Machine-learning estimates, not calculations

cubic YPd3(100)/trigonal La2O2Se(01-11) stack
functional: ML-predicted r²SCAN+rVV10
remark: this method failed a lab check: work of separation
work of separation: 1.45 J/m²

Fm-3m Au(100) on Pm-3m CsCl(100)
functional: ML-predicted r²SCAN+rVV10
remark: this method failed a lab check: work of separation
work of separation: 0.46 J/m²

hexagonal NbSi2(0001)/cubic MgAg(110) stack
functional: ML-predicted r²SCAN+rVV10
work of separation: 2.29 J/m²

hexagonal Hf(10-11)/hexagonal NbB2(10-11) stack
functional: ML-predicted r²SCAN+rVV10
work of separation: 4.26 J/m²

cubic Fe(110)/monoclinic Co2Al9(011) stack
functional: ML-predicted r²SCAN+rVV10
work of separation: 3.89 J/m²

P42/mnm Ti2N(110) on Fm-3m BaS(100)
functional: ML-predicted r²SCAN+rVV10
remark: this method failed a lab check: work of separation
work of separation: 1.26 J/m²

hexagonal close-packed Lu(10-10)/cubic Ge(111) stack
functional: ML-predicted r²SCAN+rVV10
remark: this method failed a lab check: work of separation
work of separation: 2.87 J/m²

monoclinic Ta2O5(100)/wurtzite-derived Mg2PN3(100) stack
functional: ML-predicted r²SCAN+rVV10
work of separation: 2.38 J/m²

Pbam Ti9Se2(100) on P4/mmm MnIr(110)
functional: ML-predicted r²SCAN+rVV10
work of separation: 4.53 J/m²

orthorhombic YGe3(010)/orthorhombic Bi2O2S(110) stack
functional: ML-predicted r²SCAN+rVV10
remark: this method failed a lab check: work of separation
work of separation: 2.12 J/m²

CrB-type TaB(010)/tetragonal Ta2B(001) stack
functional: ML-predicted r²SCAN+rVV10
work of separation: 5.54 J/m²

cubic RuAl(110)/orthorhombic ScAlO3(100) stack
functional: ML-predicted r²SCAN+rVV10
remark: this method failed a lab check: work of separation
work of separation: 1.67 J/m²

C2/m CuNbO3(110) on Pbcn AlTaO4(010)
functional: ML-predicted r²SCAN+rVV10
work of separation: 1.6 J/m²

Al(001) on spinel-type MgGa2O4(001)
functional: ML-predicted r²SCAN+rVV10
remark: this method failed a lab check: a work of adhesion's change between two substrates
work of separation: 0.68 J/m²

face-centered cubic Ac(100)/cubic Laves phase YNi2(100) stack
functional: ML-predicted r²SCAN+rVV10
work of separation: 2.42 J/m²

cubic LaNi2(100)/cubic TmMg(100) stack
functional: ML-predicted r²SCAN+rVV10
work of separation: 2.81 J/m²